Surrogate-model predictions

[estimated r2SCAN+rVV10] tetragonal TiAl3 (101)/cubic Ag (100) junction: interface separation energy = 2.4 J m⁻²
[estimated r2SCAN+rVV10] Pm-3n Nb3Ge(100) on Pca21 HfO2(100) (remark: this method failed a lab check: work of separation): interface separation energy = 2.5 J m⁻²